Estimated by a model fitted to DFT

crystal & space group & case & theory & remark & result \\
\hline
3C-silicon carbide & - & defect pair of Cl incorporated on the C sublattice and P incorporated on the Si sublattice (ClC–PSi) & ML-HSE06 hybrid DFT & shallow levels aren't counted & trap level E$_{t}$ − E$_{v}$ (+/0) 2.14 eV \\
alpha-quartz silica & P3$_{2}$21, #154 & defect pair of Al incorporated on the Si sublattice and the O self-interstitial (Al$_\text{Si}$–O$_\text{i}$) & ML-HSE06 hybrid DFT & shallow levels aren't counted & trap level E$_{t}$ − E$_{v}$ (2+/+) 0.24 eV \\
monoclinic HfO2 & P21/c & P on O's site next to interstitial Be & ML-predicted HSE06 hybrid DFT & shallow levels aren't counted & trap level E$_{t}$ − E$_{v}$ (+/-) 4.68 eV \\
hexagonal gallium nitride & - & defect pair of Lu incorporated on the Ga sublattice and the F interstitial (Lu$_\text{Ga}$–F$_\text{i}$) & ML-predicted HSE06 hybrid DFT & shallow levels aren't counted & trap level E$_{t}$ − E$_{v}$ (+/0) 0.58 eV \\
monoclinic gallium oxide & - & defect pair of C incorporated on the Ga sublattice and the Cr interstitial (C$_\text{Ga}$–Cr$_\text{i}$) & estimated HSE06 hybrid DFT & shallow levels aren't counted & trap level E$_{t}$ − E$_{v}$ (5+/4+) 0.06 eV \\